ML estimates for materials that may not exist

ML-DFT-PBEsol run on Sc2VC2 (space group Pmmn, #59) finished: bulk modulus = 145 GPa
ML-r2SCAN+rVV10 with HSE06 band edges run on Ag47InS24 (space group Amm2, #38), Sr-for-Ag substitution (Sr_Ag) (remark: further charges may be stable) finished: transition level above valence band (+1/0) = 1.27 eV
ML-HSE06+D3 run on Li3GeSb3Te7 (space group R3m, #160) finished: predicted band gap = 0.82 eV
an ML model of a dielectric-dependent hybrid+SOC run on SrSnO3/KTaO3, coherently strained to (001)-oriented La0.5Bi0.5In0.5Y0.5O3 (remark: this method failed a lab check) finished: electron barrier from the first layer into the second = -0.01 eV
ML-r2SCAN+rVV10 run on C16H4N2Te2F6 (space group P-1) finished: shear modulus = 5.9 GPa
ML-hybrid DFT (HSE06) run on CaAgB14 (space group Imma) finished: predicted band gap = 0.06 eV
ML-DFT (r2SCAN) run on Mo3Fe (112) surface (space group Cmmm, #65) finished: surface energy = 2.94 J/m2
ML-DFT (r2SCAN) run on Mg13Cd4In12 (space group I-43m), (110) surface finished: work function = 3.87 eV
ML-hybrid DFT (HSE06) run on GeMnScGaO6 (space group P31m, #157) finished: predicted band gap = 2.69 eV
ML-DFT (r2SCAN) run on Cu3Au on amorphous Al2O3 (remark: a learned potential made the glass; this method failed a lab check) finished: effective work function = 4.38 eV
ML-HSE06+SOC run on AlSb/In0.875Al0.125As0.6875P0.3125, coherently strained to (110)-oriented GaSb (remark: this method failed a lab check) finished: electron barrier from the first layer into the second = -1.22 eV
ML-DFT (r2SCAN) run on TbY2CuO6 (space group P1, #1) finished: bulk modulus = 145 GPa
ML-DFT (r2SCAN) run on K6Na4Ge5Se12O8 (space group Pnma), (102) surface finished: ionization energy = 4.26 eV
ML-DFT (r2SCAN) run on Sr3TiGe2O9 (space group I4cm, #108) finished: mean electron effective mass = 0.76 m_e
ML-r2SCAN+U run on Fe2GaCrO6 (space group R3, #146), T = 300 K finished: isotopically pure lattice thermal conductivity = 12.7 W/(m K)
ML-DFT (r2SCAN) run on Cu2PbCeSe4 (space group P2/m, #10) finished: mean electron effective mass = 25.0 m_e
ML-r2SCAN+rVV10 with HSE06 band edges run on film of CoAl(110) on Ta2O5(110) finished: electron barrier = 1.48 eV
an ML model of a dielectric-dependent hybrid+SOC run on β-(AlxGa1−x)2O3 (x = 0.75)/β-Al0.5In0.25Ga1.25O3, coherently strained to (001)-oriented β-Al2O3 (remark: this method failed a lab check) finished: electron barrier from the first layer into the second = -1.27 eV
ML-r2SCAN with HSE06 band edges run on TaB on GaN(000-1) (remark: this method failed a lab check) finished: electron barrier = 0.18 eV
ML-DFT (r2SCAN) run on Pu5Te3C3 (space group P-3m1, #164) finished: shear modulus = 40.3 GPa
ML-r2SCAN+rVV10 run on Pu2Nb3Br13 (010) surface (space group Cmce, #64) finished: ionization energy = 5.25 eV
ML-DFT (r2SCAN) run on LiMg3B8C8 (space group P-3m1, #164) finished: bulk modulus = 156 GPa
ML-r2SCAN+rVV10 with HSE06 band edges run on LaCu2(10-10) on CaSO4(010) (remark: this method failed a lab check) finished: electron barrier = 2.84 eV
ML-DFT (r2SCAN) run on K3Na2CuF9 (201) surface (space group P2_1/m, #11) finished: ionization energy = 7.03 eV
ML-DFT (LDA) run on NiCu3 (010) surface (space group P2/m, #10) finished: work function = 5.04 eV
ML-r2SCAN+rVV10 with HSE06 band edges run on Im-3m Fe(111) on F-43m SiC(110) (remark: this method failed a lab check) finished: electron barrier = 0.60 eV
ML-DFT (r2SCAN) run on Mg3In4Al4 (space group P2_1/m, #11) finished: shear modulus = 15.3 GPa
ML-r2SCAN+rVV10 run on Cmcm Hf3AlN(001) on Pna21 MgGeN2(100) (remark: this method failed a lab check) finished: work of separation = 2.99 J/m²
ML-DFT (r2SCAN) run on Ac6ScMg22 (space group R3m, #160) finished: predicted band gap = 0.00 eV
ML-r2SCAN+rVV10 run on CdZnP2S6 (space group P-31c), (0001) surface finished: ionization energy = 6.52 eV
ML-DFT (r2SCAN) run on Ca5V3S12Cl (space group P6_3/m, #176) finished: hole mass = 2.82 m_e
ML-DFT (r2SCAN) run on Rb2LiTlF6 (space group P-1, #2) finished: formation energy = -2.68 eV/atom